Provenance: each value below was estimated by a machine-learned model emulating the named method, and none was calculated or measured. Some random noise has been added.

The ML-r2SCAN number for the dopant segregation energy of Ge at a site normally held by Si placed at the TiPt3 (relaxed from COD 1539263)-on-Si(111) interface (remark: an idealized interface) is 0.0 eV.
Property: neutral-pair binding energy; system: the Sc_Si substitutional defect and the Cr_Ge substitutional defect side by side in SiGe; ML-HSE06 value: 1.9 eV.
For a system consisting of the interface between Pt(001) and Y2Si2O7(110) (thortveitite structure) containing 3.8 atoms/nm² of Ti (remark: not checked against measurements), the ML-r2SCAN relaxed work of adhesion is about 1.6 J/m2.
Within the ML-r2SCAN approximation, the minimum segregation energy (interface minus semiconductor interior, at the most favourable site) for an extra Nb atom between lattice sites at the interface between CuZn and Ge(001) (remark: an idealized interface) takes the value -2.4 eV.
What does ML-HSE06 give for the pair binding energy (neutral charge states, negative if unbound) of the 1NN complex of a single Zn vacancy with a single Te atom replacing O in crystalline InGaZnO4, with Ga and Zn ordered in rows? 4.11 eV.
In this work, the relaxed film-substrate work of separation for Au(111) deposited over 6.6e14 F atoms per square centimetre on rock salt-type NbN(001) (remark: this method has passed no lab check, and failed one on pairs that react) at the ML-r2SCAN+rVV10 level is 0.42 J/m2.
The ML-HSE06 prediction for the binding energy of the 1NN complex of As on the Si sublattice with one Sb atom in place of a host Si atom in SiGe (F-43m) (remark: all defects neutral) is 0.3 eV.
Entry for interstitial N bound to a dopant-vacancy complex of composition Sn3V in germanium: ML-HSE06 attachment energy (one extra neutral interstitial joining a neutral cluster, positive if bound) = 3.00 eV.
Entry for a complex of O on the Mo sublattice and Si at a site normally held by Te at nearest-neighbour separation in monolayer MoTe2 (remark: all defects neutral): ML-HSE06 binding energy = about 2.2 eV.
For reference, the ML-r2SCAN+rVV10 relaxed work of separation (cost per unit area of detaching the film, with the impurity on the more favourable face) for Y(0001) deposited over 2.9 atoms of B per square nanometre on ε-TaN-type TaN(10-11) (remark: this method has passed no lab check, and failed one on pairs that react) is 3.6 J/m2.
The ML-r2SCAN prediction for the interfacial segregation energy (energy at the preferred interface site, taking the semiconductor interior as zero) of one C atom in place of a host Ge atom at the interface of amorphous Sc0.9Si0.1O1.55 on Ge(001) (remark: an idealized interface; a learned potential made the glass) is about -0.85 eV.
Applied to the Sb_Si substitutional defect and an interstitial Ta atom in adjacent positions in the SiGe, ordered as zinc blende (the real alloy is random) lattice, ML-HSE06 gives the binding energy (cost of moving the two defects far apart, all species neutral) as about 0.1 eV.
The ML-r2SCAN result for the work of adhesion (energy per area to part the interface into relaxed surfaces, leaving the impurity where the energy is lower) of the TiAl(101)/Ti-ended Ti2SnC(0001) (211 MAX structure) stack with 4.3 atoms/nm² of O between the layers (remark: not checked against measurements) is 2.8 J/m².
